ML estimates for real and hypothetical materials (not simulated directly).

crystal & space group & theory & electronic density of states at the Fermi level N(E_F) [per eV per atom] \\
\hline
CrNi4P16 & No. 15 & ML-r2SCAN meta-GGA & 0.29 \\
La2MgPbN & P4/mmm & ML-r2SCAN meta-GGA & 0.43 \\
ScZnCa & P-62m & ML-r2SCAN meta-GGA & 0.7 \\
Tl3NpSn2O6 & No. 12 & ML-r²SCAN+rVV10 & 0.19 \\
Zr4RuAg & I422 & ML-r2SCAN meta-GGA & 1.1 \\
Hf2Pd9Ga & No. 123 & ML-r2SCAN meta-GGA & 0.20 \\
ScW2Mo & No. 156 & ML-r2SCAN meta-GGA & 0.64 \\
Hf3Se & No. 82 & ML-r2SCAN meta-GGA & 0.56 \\